Surrogate-model predictions

{"formula": "wurtzite AlN", "case": "substitutional Zr on the Al site directly beside the Na_i defect", "xc": "ML-HSE06", "energy lowering upon pairing, Zr_Al(-1) + Na_i(+1) → Zr_Al–Na_i(0) [eV]": 1.17}
{"formula": "rhombohedral LaAlO3", "case": "Br_O substitution paired with K in place of one Al atom", "xc": "ML-HSE06", "binding energy for E_F pinned at the valence band's top [eV]": 0.49}